Machine-learning estimates, not calculations

{"formula": "Na(100)/K2MgH4(001) stack", "xc": "ML-predicted r2SCAN+rVV10", "remark": "this method failed a lab check: work of separation", "interface separation energy [J/m²]": 0.27}
{"formula": "Ta2N(10-10)/ferroelectric orthorhombic ZrO2(100) stack", "xc": "ML-predicted r2SCAN+rVV10", "remark": "this method failed a lab check: work of separation", "interface separation energy [J/m²]": 3.3}
{"formula": "Fe2B(001)/Co2MnAl(100) stack", "xc": "ML-predicted r2SCAN+rVV10", "interface separation energy [J/m²]": 4.79}
{"formula": "C2/m Zn2V2O7(021) on Fd-3m La2Hf2O7(110)", "xc": "ML-predicted r2SCAN+rVV10", "interface separation energy [J/m²]": 0.5}
{"formula": "CsS(101)/HfO2(011) [Pbca] stack", "xc": "ML-predicted r2SCAN+rVV10", "interface separation energy [J/m²]": 0.74}
{"formula": "Pt(111)/Mo2N(001)", "xc": "ML-predicted r2SCAN+rVV10", "remark": "this method has passed no lab check, and failed one on pairs that react", "work of interfacial separation per unit area [J/m²]": 3.97}
{"formula": "AlP(100)/BaSe(100) stack", "xc": "ML-predicted r2SCAN+rVV10", "interface separation energy [J/m²]": 0.93}
{"formula": "RbAlF4(001)/TaON(100) stack", "xc": "ML-predicted r2SCAN+rVV10", "interface separation energy [J/m²]": 0.25}
{"formula": "Sr3SiO5(101)/CaSO4(100) stack", "xc": "ML-predicted r2SCAN+rVV10", "interface separation energy [J/m²]": 1.08}
{"formula": "Fe3O4(110)/MgRh2O4(110) stack", "xc": "ML-predicted r2SCAN+rVV10", "remark": "this method failed a lab check: work of separation", "interface separation energy [J/m²]": 2.7}
{"formula": "CoAl(110)/La2O3(0001)", "xc": "ML-predicted r2SCAN+rVV10", "remark": "this method failed a lab check: a work of adhesion's change between two substrates", "work of interfacial separation per unit area [J/m²]": 1.05}
{"formula": "TaN(11-20) [P-6m2]/YNi2(111) stack", "xc": "ML-predicted r2SCAN+rVV10", "interface separation energy [J/m²]": 3.67}